Estimated by a model fitted to DFT

1. diamond cubic elemental silicon, defect pair of a substitutional I dopant and a substitutional Ga dopant: surrogate HSE06 pairing energy (Ga_Si′ + I_Si• -> (Ga_Si-I_Si)×, positive means attraction) 1.14 eV
2. wurtzite AlN in P63mc, vacancy of Al next to interstitial N: estimated HSE06 (remark: shallow levels aren't counted) (1−/2−) charge transition level above the VBM 2.98 eV